Calculated results with some random noise added

[approximate HSE06] cubic BN, V_B-V_N complex (remark: v_N can rearrange into a lower defect): binding energy (positive if they attract) (v_B(0) + v_N(+2) → v_B–v_N(+2)) = 3.02 eV
[approximate r2SCAN] β-Ga2O3, F_int in charge state +1 (remark: The lowest form's or the saddle's largest moves, in the smaller cell and then in HSE06, add up to over 0.8 Å, so HSE06's value is less sure; At the highest saddle the closed shell isn't the lowest electronic state): diffusion barrier (along [0 1 0]) = 1.38 eV
[approximate HSE06] α-Al2O3, zinc atom occupying an aluminum site: 0/-1 charge-state transition energy above the VBM = 1.2 eV
[approximate HSE06] monoclinic HfO2, La on the Hf site next to Nb at a Hf site: -1/-2 level relative to the VBM = 4.85 eV
[approximate HSE06] diamond cubic Si (space group Fd-3m), vacancy on the Si site (remark: the host may rearrange around v_Si(-2)): transition level for -1/-2 relative to the VBM = 1.13 eV
[approximate HSE06] zircon (ZrSiO4), F_O-V_Zr complex (remark: the host may rearrange around F_O–v_Zr(+2); a lower state of F_O–v_Zr(+2) may be missing; the host may rearrange around v_Zr(+1); a lower state of v_Zr(+1) may be missing): complex binding energy, F_O(+1) + v_Zr(+1) → F_O–v_Zr(+2) = 0.96 eV
[approximate HSE06] molybdenite (MoS2) (space group P63/mmc), vacant sulfur site: position of the 0/-1 level above the VBM = 1.01 eV
[approximate HSE06] monoclinic ZrO2, Ca on Zr's site next to Ti on Zr's site (remark: the host may rearrange around Ca_Zr–Ti_Zr(+1); a lower state of Ca_Zr–Ti_Zr(+1) may be missing; the host may rearrange around Ca_Zr(0)): reaction energy gain for Ca_Zr(0) + Ti_Zr(+1) → Ca_Zr–Ti_Zr(+1) = 0.57 eV
[approximate r2SCAN] SiGe (space group F-43m), Sn atom at an interstitial site carrying total charge +2, ordered zinc-blende (remark: In r2SCAN, at the highest saddle, a mostly empty level lies below the host's valence edge, so the defect may not quite hold this charge there; At the highest saddle the closed shell isn't the lowest electronic state): long-range migration barrier (in all three dimensions) = 1.64 eV
[approximate HSE06] cuprite (Cu2O), Cl on O's site next to Cl on O's site (remark: the host may rearrange around Cl_O(-1)): reaction energy gain for Cl_O(-1) + Cl_O(+1) → Cl_O–Cl_O(0) = 1.36 eV
[approximate HSE06] hexagonal La2O3 (space group P-3m1), Si on the La sublattice in the first coordination shell of Sr occupying one La site: binding energy for E_F pinned at mid-gap = -0.06 eV
[approximate HSE06] 3C-GaP, magnesium atom occupying a gallium site next to a phosphorus vacancy: transition level above valence band (-1/-2) = 1.74 eV
[approximate r2SCAN] InGaZnO4 (space group P2/m), interstitial Zr diffusion, ordered crystalline, charge +4 (remark: In r2SCAN a form with the displaced host atom further from the guest, or the host further rearranged, lies up to 0.9 eV below the lowest compact form): long-range migration barrier (along [0 1 0]) = 1.69 eV
[approximate HSE06] 2H-AlN, S on N's site next to Sc on Al's site: binding energy (positive if they attract) (between neutral defects) = 0.77 eV
[approximate HSE06] orthorhombic Si2N2O, B on Si's site next to N on O's site: transition level for -1/-2 relative to the VBM = 3.53 eV
[approximate HSE06] α-GaN, nearest-neighbor pair of a C_Ga substitution and a C atom occupying a Ga site: binding energy (positive if they attract) (Fermi level at mid-gap) = 1.4 eV